{"formula": "As2 S4 Sb1", "sg": "P1, no. 1", "xc": "ML-hybrid DFT (HSE06)", "electronic part of the relative permittivity (εel)": 7.28}